Estimated by a model fitted to DFT

{"compound": "monoclinic Ga2O3", "system": "Cu_Ga-Ni_i complex", "method": "ML-estimated HSE06", "binding energy of the +2 complex [eV]": 0.73}
{"compound": "monoclinic ZrO2", "space_group": "P21/c", "system": "Cd replacing a Zr atom next to a Cu atom at an interstitial site", "method": "ML-predicted HSE06", "binding energy of the -3 complex [eV]": 0.19}
{"compound": "β-Si3N4", "system": "Mg_Si-Be_i complex", "method": "estimated HSE06", "binding energy (positive if they attract) (Fermi level at the valence band's top) [eV]": 1.69}
{"compound": "monoclinic HfO2", "system": "K on Hf's site next to Y on Hf's site", "method": "surrogate HSE06", "pair binding energy at total charge 0 [eV]": 0.46}
{"compound": "fluorite CaF2", "system": "vacant Ca site beside O on the F site", "method": "surrogate HSE06", "E_B (neutral) [eV]": 3.13}
{"compound": "hexagonal La2O3", "system": "nearest-neighbour configuration of one F atom in place of a host O atom and a single Ag atom replacing La", "method": "ML-HSE06", "complex binding energy with E_F at mid-gap [eV]": 0.64}
{"compound": "wurtzite GaN", "system": "F_i defect as a nearest neighbour of Mo occupying one Ga site", "method": "ML-predicted HSE06", "charge-conserving binding energy for Mo_Ga(+3) + F_i(-1) → Mo_Ga–F_i(+2) [eV]": 1.68}
{"compound": "tetragonal SrTiO3", "space_group": "I4/mcm", "system": "one Hf atom in place of a host Sr atom as a nearest neighbour of an interstitial N atom", "method": "ML-estimated HSE06", "neutral-state association energy [eV]": 1.72}
{"compound": "zinc-blende ZnTe", "system": "Br_Te substitution beside As substituting for Te", "method": "ML-predicted HSE06", "binding energy (positive if they attract) (Fermi level at mid-gap) [eV]": 0.45}
{"compound": "4H-SiC", "system": "O substituting for C adjacent to a single N atom replacing Si", "method": "ML-estimated HSE06", "binding energy (attraction positive) for N_Si(0) + O_C(0) → N_Si–O_C(0) [eV]": 3.01}
{"compound": "diamond", "system": "Ru substituting for C as a nearest neighbour of a single C interstitial", "method": "estimated HSE06", "pair binding energy (Ru_C(+2) + C_i(0) → Ru_C–C_i(+2)) [eV]": 2.87}
{"compound": "zinc-blende InP", "system": "extra, interstitial In atom beside a Zr_In substitution", "method": "ML-estimated HSE06", "energy released by the reaction Zr_In(+1) + In_i(+1) + e⁻ → Zr_In–In_i(+1) [eV]": 0.08}
{"compound": "cubic Sc2O3", "space_group": "Ia-3", "system": "N interstitial beside a H atom at an interstitial site", "method": "estimated HSE06", "binding energy (positive if they attract) (H_i(-1) + N_i(-1) → H_i–N_i(-2)) [eV]": 0.81}
{"compound": "silicon", "system": "interstitial H atom next to the P_Si substitutional defect", "method": "surrogate HSE06", "binding energy (positive if they attract) (Fermi level at mid-gap) [eV]": 0.5}
{"compound": "zinc-blende GaAs", "system": "C_As substitutional defect in the first coordination shell of F on the As sublattice", "method": "ML-estimated HSE06", "binding energy (positive if they attract) (C_As(-1) + F_As(0) → C_As–F_As(-1)) [eV]": 0.22}
{"compound": "zinc-blende SiGe", "system": "arsenic on the germanium site next to an extra, interstitial nickel atom, an ordered alloy", "method": "estimated HSE06", "binding energy (positive if they attract) (As_Ge(+1) + Ni_i(0) → As_Ge–Ni_i(+1)) [eV]": 0.03}